Output of a DFT surrogate for materials that may not exist:

When CdZn2S3 (Cmc21) is calculated with ML-HSE06+D3, the estimated band gap is 2.97 eV. We ran ML-r2SCAN+rVV10 on the Ag(110)/TaSi2(10-11) interface (remark: this method failed a lab check) and found that its work of separation is 2.30 J/m². When Zr(0001) on WO3(010) (monoclinic tungsten trioxide structure) is calculated with ML-r2SCAN+rVV10 with HSE06 band edges, the electron barrier is -0.03 eV. When melt-quenched amorphous Te0.79W0.21O2.21 is calculated with ML-r2SCAN+rVV10 (remark: a learned potential made the glass), the density is 5.88 g/cm³. We ran ML-HSE06 on melt-quenched amorphous Ge22Se59Si19 (remark: a learned potential made the glass) and found that its estimated gap without tail states is 2.40 eV. When K2Cd(SeO3)2 (R-3m, no. 166) is calculated with ML-r²SCAN (remark: without LO-TO splitting), the highest zone-center phonon frequency is 817 cm⁻¹. We ran ML-r2SCAN+rVV10 with HSE06 band edges on IrSi(010) on an AlGaAs2(100) [zincblende (110)] substrate (remark: this method failed a lab check) and found that its electron barrier is 0.96 eV. We ran ML-r²SCAN on (NH4)2MoS4 (Pnma, no. 62) and found that its mean lattice thermal conductivity with one isotope of each element at 300 K by the Boltzmann equation in r2SCAN is 1.56 W/(m K). We ran ML-r²SCAN on YV2CoSb2Ir3 (P4/nmm, no. 129) and found that its formation energy is -0.53 eV per atom. We ran ML-r2SCAN with HSE06 band edges on a tantalum-on-fluorine antisite defect (TaF) in Cs2TaF7 (C2/c, no. 15) (remark: further charges may be stable) and found that its transition level above valence band (0/-1) is 6.36 eV. When the (001) surface plane of TcRhB4 (Pmmn, no. 59) is calculated with ML-r²SCAN, the surface energy is 2.64 J/m². When monolayer BiOBr on PtTe is calculated with ML-r2SCAN+rVV10 with HSE06 band edges (remark: this method failed a lab check), the electron barrier is -0.04 eV.